Al3Ta2 in Cmcm, #63, (170) surface | ML-r2SCAN | work function: 4.47 eV
PtTe/1L-PdS2 | ML-r2SCAN+rVV10 with HSE06 band edges (remark: this method failed a lab check) | electron barrier: 0.83 eV
ZnBeTe2 in P-4m2 | ML-r2SCAN+rVV10 (remark: without LO-TO splitting) | highest zone-center phonon: 469 cm⁻¹
amorphous Se28Ge17S55 | ML-r2SCAN+rVV10 (remark: a learned potential made the glass) | density: 2.98 g/cm³
Cs8La3Lu4S16Sc in P-3m1, #164 | ML-r2SCAN+rVV10 | electron effective mass: 0.63 electron masses
C26H36N2O6P2 in P-1, #2 | ML-r2SCAN | electron effective mass: 8.1 electron masses
Cl2Fr4Se in Cmmm, #65 | ML-r2SCAN | electronic permittivity by r2SCAN: 3.00
Cd2Cl12Cs2LaY in P312, #149 | ML-r2SCAN | electronic permittivity by r2SCAN: 2.66
amorphous gallium-arsenic-tellurium (11 at.% Ga, 7 at.% As and 82 at.% Te) | ML-r2SCAN+D3 (remark: a learned potential made the glass) | formation energy: 0.01 eV/atom
WTi in Cmmm, (130) surface | ML-r2SCAN | surface energy: 2.75 J/m²
Ge4V5 in Pnma, #62, (110) surface | ML-r2SCAN | work function: 4.64 eV
manganese metal (Mn) in P4132, #213, dilute limit of Sb doping | ML-r2SCAN | heat of solution from its element: -0.15 eV
Mg3SiB2 in Pnma, (401) surface | ML-r2SCAN | work function: 3.61 eV
CaCdGa2FeSb3O11 in P212121 | ML-r2SCAN and HSE06 | static dielectric constant: 16.0
amorphous gallium-germanium-tellurium (10 at.% Ga, 18 at.% Ge and 72 at.% Te) | ML-r2SCAN+D3 (remark: a learned potential made the glass) | formation energy: -0.02 eV/atom
BaSb2Te4 in C2/m, (10-2) surface | ML-r2SCAN | ionization energy: 4.82 eV